Values estimated by a neural network

We ran ML-r²SCAN on a (10-1)-oriented surface of Bi4 Rb2 S7 [P2_1/m, monoclinic] and found that its γ_surf is 0.24 J m-2.

We ran ML-r²SCAN+rVV10 on In(OH)2Cl [Pnma] (remark: without LO-TO splitting) and found that its highest optical phonon frequency at Γ is 3722 cm^-1.

When a-Ca0.62Ga0.28Sr0.1O1.14 is calculated with ML-r²SCAN with HSE06's shift (remark: a learned potential made the glass; this method failed a lab check), the estimated Tauc gap is 4.18 eV.

We ran ML-r²SCAN+rVV10 on B11H12As2S [P-1] and found that its valence-band hole effective mass is 6.0 m_0.

When B4 Ti3 Tl2 [P-3m1, trigonal] is calculated with ML-PBEsol, the incompressibility is 130 GPa.

When Ce1 Na4 Se8 Y3 [P2_1/c, monoclinic] is calculated with ML-r²SCAN+rVV10, the valence-band hole effective mass is 36 m_0.

When ML zirconium trisulfide supported on graphite is calculated with ML-r²SCAN+rVV10 with HSE06 band edges (remark: this method failed a lab check), the φBn is 0.16 eV.

When the Cr impurity in Pt at T = 450 K is calculated with ML-r²SCAN, the ΔG_seg at grain boundaries is 0.06 eV.

We ran ML-HSE06 on Y on Sr's site in SrCaSn [Pnma] (remark: further charges may be stable) and found that its (+/0) defect level above the top of the valence band is 0.68 eV.

We ran ML-r²SCAN on Ti3Ag on amorphous Al2O3 (remark: a learned potential made the glass; this method failed a lab check) and found that its EWF is 3.77 eV.

When amorphous Mg53Ge39La8 oxide is calculated with ML-r²SCAN (remark: a learned potential made the glass), the formation energy per atom is -2.63 eV per atom.

We ran ML-r²SCAN with HSE06 band edges on Zr_Lu in Au1 In1 Lu3 P3 S14 [P3m1, trigonal] (defect formation energy minimized over growth conditions) (remark: further charges may be stable) and found that its formation energy with the Fermi level at midgap is 0.57 eV.

We ran ML-r²SCAN+rVV10 on a calcium cyanamide (01-12) [R-3m]/gadolinium tantalate (001) [P2/c] stack (remark: this method failed a lab check) and found that its work of separation is 1.00 J m-2.

When a-La0.57Na0.43O1.07 is calculated with ML-r²SCAN+rVV10 (remark: a learned potential made the glass), the Young's modulus E is 57 GPa.

When Be in Cu at 500 K is calculated with ML-r²SCAN, the ΔG_seg at grain boundaries is -0.41 eV.

When Cs2 Cu2 F7 K1 [I4/mmm, tetragonal] is calculated with ML-r²SCAN, the incompressibility is 46.2 GPa.

When a-As42S58 is calculated with ML-r²SCAN+D3 (remark: a learned potential made the glass), the estimated electronic band gap ignoring tail states is 2.08 eV.

We ran ML-r²SCAN+rVV10 on C11H8O2S [P2_1, monoclinic] and found that its incompressibility is 11.9 GPa.

We ran ML-r²SCAN on RaTi4Be3N8 [P-3m1] and found that its ε∞ is 9.8.

We ran ML-r²SCAN+rVV10 on a (11-20)-oriented surface of Cd4 S5 Zn1 [R3m, rhombohedral] and found that its E_vac − E_VBM is 6.27 eV.

When Dy1 P1 Pt1 [I4/m, tetragonal] is calculated with ML-r²SCAN, the ρ(300 K) is 55 μΩ-cm.

When LaScO3/NaTa0.5Sb0.5O3 on Ba0.5Sr0.5Sn0.25Ge0.75O3(001) is calculated with an ML model of a dielectric-dependent hybrid with spin–orbit coupling (remark: this method failed a lab check), the conduction band offset Ec(NaTa0.5Sb0.5O3) − Ec(LaScO3) is -1.52 eV.

We ran ML-r²SCAN on Ba1 N4 Ti2 Zn1 [P3_121, trigonal] and found that its static dielectric constant κ is 18.4.

We ran ML-r²SCAN+rVV10 on SrU2Si3Pt3S15 [P-1] and found that its electron effective mass m* is 10.1 m_0.

We ran ML-r²SCAN on Ru1 Sn1 Te1 [P2_1/c, monoclinic] and found that its valence-band hole effective mass is 0.66 m_0.

We ran ML-r²SCAN+rVV10 on a niobium nitride (10-10) [P-6m2]/Ag2BaSnS4(100) [I222] stack (remark: this method failed a lab check) and found that its work of separation is 0.47 J m-2.

When the Ge impurity in Co at T = 850 K is calculated with ML-r²SCAN, the ΔG_seg at grain boundaries is -0.32 eV.

When a (100)-oriented surface of Be1 F4 Rb2 [Pnma, orthorhombic] (from the bulk band edges) is calculated with ML-r²SCAN, the E_vac − E_VBM is 7.23 eV.

We ran ML-r²SCAN+rVV10 on amorphous Zr73Al27 oxide (remark: a learned potential made the glass) and found that its formation energy per atom is -3.56 eV per atom.

When a (001)-oriented surface of Al2 O9 P2 Tl2 [P-1, triclinic] is calculated with ML-r²SCAN, the γ_surf is 0.24 J m-2.

We ran ML-r²SCAN on a (001)-oriented surface of Cs1 Cu1 Ge1 Se3 [Fddd, orthorhombic] and found that its γ_surf is 0.10 J m-2.

We ran ML-r²SCAN+rVV10 with HSE06 band edges on a barium ditelluride (101) [I4/mcm]/lanthanum oxybromide (001) [P4/nmm] stack and found that its valence band offset Ev(BaTe2) − Ev(LaOBr) is 3.29 eV.